Surrogate-model predictions

Within estimated r²SCAN+rVV10, hexagonal Hf5Si3(10-10)/hexagonal Mg(0001) is found to have an ideal work of separation (W_sep) of 2.4 J m-2.
tetragonal Ti4O5(101)/cubic LuPd(100) was studied in estimated r²SCAN+rVV10, where its ideal work of separation (W_sep) equals 2.8 J m-2.
fcc Pt(100)/triclinic HfZrO4(101) [baddeleyite (-101)] was studied in estimated r²SCAN+rVV10 (remark: this method failed a lab check: work of separation), where its ideal work of separation (W_sep) equals 1.6 J m-2.
Within estimated r²SCAN+rVV10, fluorite-type NiSi2(110)/C15 NdPt2(110) is found to have an ideal work of separation (W_sep) of 3.1 J m-2.
Within estimated r²SCAN+rVV10, Pbcn V2C(110) on Pm-3m PdCu3(110) is found to have an ideal work of separation (W_sep) of 4.7 J m-2.
hexagonal Ti2GaC(0001)/cubic DyH2(110) was studied in estimated r²SCAN+rVV10, where its ideal work of separation (W_sep) equals 2.3 J m-2.
rock salt-type TaN(110) covered by Li(110) was studied in estimated r²SCAN+rVV10 (remark: this method has passed no lab check, and failed one on pairs that react), where its separation work equals 2.5 J m-2.
Within estimated r²SCAN+rVV10, hexagonal AuSn(0001)/δ-Ni2Si(101) is found to have an ideal work of separation (W_sep) of 2.4 J m-2.